# Output of a DFT surrogate for known or invented materials (not calculations)

intermetallic Cu4Zn3Al in I4/mmm; ML-r2SCAN; r2SCAN plasma frequency 8.75 eV
intermetallic V2ZnPt6 in Fmmm; ML-r2SCAN; unscreened plasma frequency 3.72 eV
intermetallic W31Cd in Fm-3m; ML-r2SCAN; unscreened plasma frequency 5.30 eV
intermetallic Mg3Pd2Cu in P-1; ML-r2SCAN; unscreened plasma frequency 6.51 eV
intermetallic Mg3Ga in P2_1; ML-r2SCAN; unscreened plasma frequency 4.94 eV
Al2Fe6Ni5Rh in Pmm2; ML-r2SCAN; unscreened plasma frequency 4.71 eV
intermetallic Zr7Sc5Al17Co7 in Fm-3m; ML-r2SCAN; unscreened plasma frequency 1.58 eV
intermetallic Y3SrFe8 in R3m; ML-r2SCAN; unscreened plasma frequency 2.67 eV
Sr3Y4Al11Zn32Ir2 in Immm; ML-r2SCAN; unscreened plasma frequency 3.21 eV
intermetallic La2Rh2Al in Immm; ML-r2SCAN; unscreened plasma frequency 3.61 eV
BaNb2Cd2IrPt in Cmmm; ML-r2SCAN; unscreened plasma frequency 3.15 eV
Ca2MgNi3Si4 in P-4m2; ML-r2SCAN; unscreened plasma frequency 4.94 eV
CaLa5Ag6 in Cmmm; ML-r2SCAN; unscreened plasma frequency 3.89 eV
La4In3Cu6Si in Cmmm; ML-r2SCAN; unscreened plasma frequency 2.88 eV
intermetallic La2Sc12Zn7 in P-3; ML-r2SCAN; unscreened plasma frequency 1.48 eV
intermetallic Ag3Ga4 in C2/m; ML-r2SCAN, from the Fermi surface; average plasma frequency 6.81 eV
Y2CoNiAl4 in Amm2; ML-r2SCAN; unscreened plasma frequency 3.55 eV
intermetallic Sc9In2Al in P4/mmm; ML-r2SCAN; unscreened plasma frequency 2.55 eV
Sc3Zn2Co3Ag2Pt6 in P-4m2; ML-r2SCAN; unscreened plasma frequency 3.49 eV
intermetallic Y8CoIr2 in C2/m; ML-r2SCAN; unscreened plasma frequency 1.93 eV
intermetallic Ca5Ga4 in C2/m; ML-r2SCAN; unscreened plasma frequency 2.60 eV
intermetallic Pd2CuCd in P4/mmm; ML-r2SCAN; unscreened plasma frequency 6.14 eV
ordered Zr0.8Ti0.2Zn in I4/m; ML-r2SCAN; unscreened plasma frequency 1.75 eV
YMn2AlC (yttrium manganese aluminum carbide) in Cmcm; ML-r2SCAN; unscreened plasma frequency 1.98 eV